{"compound": "Ba₂MgGa₃ intermetallic", "space_group": "Imm2", "method": "ML-r²SCAN, quasi-harmonic to first order", "mean linear thermal expansion coefficient at room temperature from r2SCAN [10⁻⁶/K]": 17.2}
{"compound": "C₁₄F₁₂O₈Zn₂", "space_group": "I4₁/a", "method": "ML-HSE06", "predicted band gap Eg [eV]": 6.01}